ML estimates for real and hypothetical materials (not first-principles results)

* Hf₅AlIn₅N₉ (P4/mmm), V(N)×, N-rich regime: ML-DFT-r2SCAN E_f 1.5 eV
* FeTaC₂ (P1), V(C)×, C-rich regime: ML-DFT-r2SCAN E_f 0.1 eV
* La2CoNi3P4 (C2), neutral Ni vacancy, Ni-rich: ML-DFT-r2SCAN E_f 0.9 eV
* BaCaF₄ (Cmc2₁), V(F)×, F-rich regime: ML-r2SCAN+U E_f 6.6 eV
* Y₃IrAs₃ (C2/m), V(As)×, As-rich regime: ML-DFT-r2SCAN E_f 3.0 eV
* Sn₃AsSe₆ (P2₁/m), V(Se)×, Se-rich regime: ML-r2SCAN+rVV10 E_f 0.5 eV
* La₂Sc₂SnSiO (C2/m), V(O)×, O-rich regime: ML-DFT-r2SCAN E_f 6.7 eV
* CsTl(NO₃)₂ (C2/c), V(Cs)×, Cs-rich regime: ML-DFT-r2SCAN E_f 5.4 eV
* sodium nitride (Pnma), V(Na)×, Na-rich regime: ML-DFT-r2SCAN E_f 0.7 eV
* RuOs2O6 (Pbcn), neutral O vacancy, O-rich: ML-DFT-r2SCAN E_f 3.9 eV
* Al4W3N8 (P63/mmc), neutral N vacancy, N-rich: ML-DFT-r2SCAN E_f 3.2 eV
* PtGe2 (P-3m1), neutral Ge vacancy, Ge-rich: ML-r2SCAN+rVV10 E_f 0.5 eV
* CsLa₃O₅ (Pnma), V(O)×, O-rich regime: ML-r2SCANh E_f 6.3 eV
* Cu2ZrTe2 (R-3m), neutral Te vacancy, Te-rich: ML-DFT-r2SCAN E_f 2.7 eV
* Te₂Se₃O (P3m1), V(Te)×, Te-rich regime: ML-r2SCAN+rVV10 E_f 1.3 eV
* Y₃RuSb₆ (R3̄m), V(Y)×, Y-rich regime: ML-r2SCAN+rVV10 E_f 4.1 eV
* Ga₂N (P222₁), V(N)×, N-rich regime: ML-DFT-r2SCAN E_f 1.5 eV
* CuAg₃Sn₂Te₆ (Cc), V(Te)×, Te-rich regime: ML-r2SCAN+rVV10 E_f 1.2 eV
* Hf₅TiC₆ (I4mm), V(C)×, C-rich regime: ML-DFT-r2SCAN E_f 0.8 eV
* Cu₂PdGa (P2₁/m), V(Pd)×, Pd-rich regime: ML-DFT-r2SCAN E_f 1.5 eV
* Cd₆Mg₂As₂Te₅ (R3̄m), V(Te)×, Te-rich regime: ML-r2SCAN+rVV10 E_f 2.5 eV
* TaTiGe₄MoW (P6₂22), V(Ti)×, Ti-rich regime: ML-DFT-r2SCAN E_f 2.0 eV
* Mg₃Bi₃Ir₂O₁₃ (P4/mmm), V(O)×, O-rich regime: ML-DFT-r2SCAN E_f 1.0 eV
* SrC4N5 (R-3m), neutral N vacancy, N-rich: ML-DFT-r2SCAN E_f 1.4 eV